Surrogate-model predictions

* P63/mmc Hf(10-11) on Fm-3m Pt(111): estimated r²SCAN+rVV10 work of separation 5.8 J/m²
* KHoS2 (10-14) (R-3m)/Li3As (10-10) (P6_3/mmc): estimated r²SCAN+rVV10 work of separation 0.6 J/m²